Machine-learning estimates:

| Formula | Space group | Theory | Remark | Result |
|---|---|---|---|---|
| amorphous Ge20As15Te45Se20 | - | ML-r2SCAN+rVV10 | a learned potential made the glass | average distance between bonded atoms 2.571 angstrom |
| BiKO$_{6}$Ti$_{2}$ | I4/m | ML-r2SCAN + SOC | - | SOC-induced spin-splitting parameter α (conduction band) 0.0000 eV Å |
| titanium nitride (100) on a molybdenum mononitride (10$\bar{1}$0) substrate | - | ML-r2SCAN+rVV10 | - | shortest interatomic distance across the interface 2.00 angstrom |
| GaNi$_{8}$Zn$_{2}$ | C2/m | ML-r2SCAN | - | DOS at E$_{F}$ 0.80 per eV per atom |